Machine-learning estimates, not calculations

tetragonal ZrAl₃(101) covered by tetragonal Pt₂Si(100) was studied in ML-estimated r2SCAN+rVV10, where its work of separation equals 3.4 J/m².

Within ML-estimated r2SCAN+rVV10, cubic Ir(110) covered by orthorhombic IrSi(101) is found to have a work of separation of 4.5 J/m².

hexagonal Mo₂GaC(0001) covered by cubic La(100) was studied in ML-estimated r2SCAN+rVV10, where its work of separation equals 3.3 J/m².

Within ML-estimated r2SCAN+rVV10, Fd-3m LiZn(110) on I4/mmm Gd2BiO2(103) is found to have a work of separation of 1.2 J/m².

Within ML-estimated r2SCAN+rVV10, P41212 Ti5Si4(001) on P4/nmm Ta2Se(001) is found to have a work of separation of 1.3 J/m².

monoclinic Cu₆Sn₅(100) covered by delafossite PtCoO₂(0001) was studied in ML-estimated r2SCAN+rVV10, where its work of separation equals 4.2 J/m².

Within ML-estimated r2SCAN+rVV10, Tl(0001) deposited on ZnTiO₃(0001) (ilmenite structure) (remark: this method failed a lab check: a work of adhesion's change between two substrates) is found to have a work of separation of 0.7 J/m².

Within ML-estimated r2SCAN+rVV10, Im-3m Mo(111) on Im-3m W(110) is found to have a work of separation of 4.9 J/m².

palmierite-type Sr₃V₂O₈(0001) covered by Cu3Au-type NbIr₃(111) was studied in ML-estimated r2SCAN+rVV10 (remark: this method failed a lab check: work of separation), where its work of separation equals 1.3 J/m².

Pd(001) deposited on Sc₂O₃(110) (bixbyite structure) was studied in ML-estimated r2SCAN+rVV10 (remark: this method failed a lab check: a work of adhesion's change between two substrates), where its work of separation equals 1.3 J/m².

tetragonal ScPO₄(110) covered by monoclinic NbTe₂(201̄) was studied in ML-estimated r2SCAN+rVV10 (remark: this method failed a lab check: work of separation), where its work of separation equals 0.2 J/m².

Within ML-estimated r2SCAN+rVV10, P63/mmc Al5C3N(0001) on P-3m1 CaCd2As2(0001) is found to have a work of separation of 0.6 J/m².

trigonal B₂O₃(011̄1) covered by tetragonal Ni₃P(100) was studied in ML-estimated r2SCAN+rVV10 (remark: this method failed a lab check: work of separation), where its work of separation equals 0.6 J/m².

Fm-3m ThN(100) on R-3m AgInO2(01-12) was studied in ML-estimated r2SCAN+rVV10 (remark: this method failed a lab check: work of separation), where its work of separation equals 2.7 J/m².

cubic HfN(100) covered by pyrochlore Bi₂Ru₂O₇(100) was studied in ML-estimated r2SCAN+rVV10, where its work of separation equals 2.9 J/m².

3C-Ag(110) covered by TiAl3-type NbGa₃(101) was studied in ML-estimated r2SCAN+rVV10, where its work of separation equals 2.1 J/m².

Fd-3m LiGa(111) on Pm-3m TbMg(100) was studied in ML-estimated r2SCAN+rVV10, where its work of separation equals 1.8 J/m².

face-centered cubic Th(111) covered by ζ-Fe2N-type V₂C(111) was studied in ML-estimated r2SCAN+rVV10, where its work of separation equals 3.2 J/m².

Within ML-estimated r2SCAN+rVV10, rhombohedral CsICl₂(011̄2) covered by cubic Rb₂S(111) is found to have a work of separation of 0.2 J/m².

Within ML-estimated r2SCAN+rVV10, tetragonal MnO₂(100) covered by rhombohedral Sb(0001) (remark: this method failed a lab check: work of separation) is found to have a work of separation of 0.9 J/m².

Within ML-estimated r2SCAN+rVV10, tetragonal KrF₂(101) covered by orthorhombic FeP₂(101) is found to have a work of separation of 3.5 J/m².

cubic V₃Sb(100) covered by 413 MAX phase AlTi₄N₃(0001) was studied in ML-estimated r2SCAN+rVV10, where its work of separation equals 3.8 J/m².

rhombohedral B(011̄2) covered by trirutile-type Bi₂MgO₆(100) was studied in ML-estimated r2SCAN+rVV10, where its work of separation equals 4.8 J/m².

Within ML-estimated r2SCAN+rVV10, tetragonal BiOI(001) covered by Td-TaIrTe₄(001) (remark: this method failed a lab check: work of separation) is found to have a work of separation of 0.3 J/m².